formula, functional, result
Zn0.3125Cd0.6875Se/In0.125Al0.5625Ga0.3125Sb on InP(001), ML-HSE06+SOC, predicted band gap of In0.125Al0.5625Ga0.3125Sb 0.93 eV
"Al0.8125Ga0.1875As0.75Sb0.25/HgxCd1−xS (x = 0.3125), strained to InP (001)", ML-HSE06+SOC, predicted band gap of Hg0.3125Cd0.6875S 1.44 eV
"AlAs1−xSbx (x = 0.375)/ZnxCd1−xS (x = 0.125), strained to GaAs0.0625Sb0.9375 (001)", ML-HSE06+SOC, predicted band gap of Zn0.125Cd0.875S 1.79 eV
In0.125Ga0.875As/InP on In0.625Ga0.375As(001), ML-HSE06+SOC, predicted band gap of InP 1.32 eV
"AlAs/AlAs1−xPx (x = 0.0625), strained to GaP0.6875Sb0.3125 (001)", ML-HSE06+SOC, predicted band gap of AlAs0.9375P0.0625 2.00 eV
GaAs0.1875Sb0.8125/Cd0.25Mg0.75S0.4375Se0.5625 on InP(110), ML-HSE06+SOC, predicted band gap of Cd0.25Mg0.75S0.4375Se0.5625 3.08 eV
MgS0.75Se0.125Te0.125/Zn0.8125Cd0.1875S0.3125Se0.6875 on GaAs(001), ML-HSE06+SOC, predicted band gap of Zn0.8125Cd0.1875S0.3125Se0.6875 2.29 eV
"ZnSe/Ge1−xSnx (x = 0.125), strained to ZnS0.8125Te0.1875 (001)", ML-HSE06+SOC, predicted band gap of Ge0.875Sn0.125 0.249 eV
"AlxGa1−xAs (x = 0.3125)/InxAl1−xP (x = 0.6875), strained to ZnSe (110)", ML-HSE06+SOC, predicted band gap of In0.6875Al0.3125P 2.03 eV
GaP0.9375Sb0.0625/In0.75Al0.25P on GaAs(110), ML-HSE06+SOC, predicted band gap of In0.75Al0.25P 1.94 eV
"InxGa1−xAs (x = 0.4375)/In0.4375Al0.125Ga0.4375As, strained to GaSb (001)", ML-HSE06+SOC, predicted band gap of In0.4375Al0.125Ga0.4375As 0.405 eV
"AlAs1−xSbx (x = 0.125)/AlxGa1−xAs (x = 0.9375), strained to In0.125Ga0.875P (001)", ML-HSE06+SOC, predicted band gap of Al0.9375Ga0.0625As 1.71 eV
In0.3125Ga0.6875As0.4375P0.5625/Al0.875Ga0.125As0.875P0.125 on InP(001), ML-HSE06+SOC, predicted band gap of Al0.875Ga0.125As0.875P0.125 1.58 eV
"GaAs1−xSbx (x = 0.0625)/ZnSe, strained to GaAs (001)", ML-HSE06+SOC, predicted band gap of ZnSe 2.32 eV
In0.125Ga0.875P/Al0.1875Ga0.8125As0.125P0.875 on GaAs(001), ML-HSE06+SOC, predicted band gap of Al0.1875Ga0.8125As0.125P0.875 1.68 eV
AlSb/Al0.125Ga0.875As0.25Sb0.75 on In0.1875Al0.8125Sb(001), ML-HSE06+SOC, predicted band gap of Al0.125Ga0.875As0.25Sb0.75 0.296 eV